Surrogate-model predictions

crystal  case  functional  remark  result
monoclinic HfO2  single S atom replacing O directly beside the Na-on-Hf substitution  ML-estimated HSE06  shallow levels aren't counted  position of the +5/+3 level above the VBM 1.15 eV
Si-I  complex of a vanadium interstitial defect and a Be substitutional  ML-predicted HSE  shallow levels aren't counted  trap level E$_{t}$ − E$_{v}$ (+1/0) 0.15 eV